Q: What does ML-r2SCAN give for Mn2GeO6 (I41/acd)?
A: The hole effective mass m_h* is 3.10 m_0.

Task: estimate the ML-r2SCAN+rVV10 result for a Mo(110) contact to 1L-PtS2.
Answer: rigid work of separation 2.34 J/m^2